Predictions of a model fitted to DFT (not first-principles results)

[ML-hybrid DFT (HSE06)] GeGaO₃ (R3̄): predicted bandgap = 3.91 eV